crystal & symmetry & functional & magnitude of the hydrostatic piezoelectric coefficient dh [pC/N] \\
\hline
LiNH2 & I-4 & ML-DFT-r2SCAN & 0.0 \\
KCTe3F & P3m1 & ML-r²SCAN+rVV10 and HSE06 & 13.3 \\
NaBiP2S6 & Fdd2 & ML-DFT-r2SCAN & 21.0 \\
CaAc2Te4 & I-42d & ML-r²SCAN+rVV10 and r²SCAN & 0.0 \\
VRhSb & F-43m & ML-DFT-r2SCAN & 0.1 \\
AgFeAl2S4 & I-42m & ML-DFT-r2SCAN & 0.0 \\
AgCuGe2S4 & I-42m & ML-DFT-r2SCAN & 0.1 \\
NaLaCoWO6 & P21 & ML-r²SCAN+U and HSE06 & 1.5 \\
Ag2ZnSiSe2S2 & Fmm2 & ML-DFT-r2SCAN & 0.5 \\
Dy2Cu2O2SeZn & P4mm & ML-DFT-r2SCAN & 0.8 \\
ScS2 & C2 & ML-r²SCAN+rVV10 and r²SCAN & 3.1 \\
Mg4TeSe2S & I-42m & ML-DFT-r2SCAN & 0.0 \\